Estimated by a model fitted to DFT

estimated r2SCAN run on tetragonal ZrO2, -3 state of Mn_Zr + V_Zr complex finished: long-range migration barrier = 3.03 eV
ML-HSE06 run on 4H-SiC (P63mc), Bi on Si's site next to interstitial F (remark: shallow levels aren't counted) finished: transition level above valence band (+2/0) = 0.37 eV